Estimates, from a fitted model

Columns: ML-estimated band gap E_g [eV]; ML-estimated volume per atom [Å³/atom]; ML-estimated thermal conductivity [W/(m K)]; ML-estimated melting temperature [K]
SrCoP2Se7 is 1.70 25 1.15 1000
cesium hafnium palladium sulfide (Cs<sub>2</sub>HfPd<sub>3</sub>S<sub>6</sub>) is 1.40 26 1.30 1200
Rb<sub>2</sub>KIn<sub>0.97</sub>Ce<sub>0.03</sub>F<sub>6</sub> is 7.47 19.0 1.50 1400
gold bismuth oxide (Au<sub>3</sub>BiO<sub>6</sub>) is 1.48 13.9 3.60 1100
HfZr6Sb6S23 is 1.47 23 1.31 1200
K5Ba3Ge8SbO24 is 4.49 16.1 1.60 1400
Ba<sub>2</sub>SnSe<sub>2</sub>Te<sub>2</sub> is 1.26 35 0.68 1300
Rb<sub>2</sub>Ge<sub>3</sub>(SbS<sub>5</sub>)<sub>2</sub> is 2.41 27 0.81 840
magnesium silver indium telluride (Mg<sub>2</sub>AgInTe<sub>4</sub>) is 1.69 33 1.38 1100
Cs<sub>2</sub>Rb<sub>2</sub>TiPb<sub>4</sub>Cl<sub>16</sub> is 2.96 31 0.350 710
lithium indium gallium telluride (LiIn<sub>0.84</sub>Ga<sub>0.16</sub>Te<sub>2</sub>) is 1.78 32 2.45 950
rubidium lead chloride (RbPb<sub>2</sub>Cl<sub>5</sub>) is 4.35 29 0.472 740
Rb<sub>6</sub>SI<sub>4</sub> is 3.42 45 0.70 920
zinc magnesium gallium oxide (Zn<sub>0.52</sub>Mg<sub>0.48</sub>Ga<sub>2</sub>O<sub>4</sub>) is 4.73 10.4 7.8 2000
Ga<sub>2</sub>GeO<sub>3</sub> is 2.58 14.7 5.6 1400
DyISe<sub>4</sub>Mo is 1.15 29 1.08 1200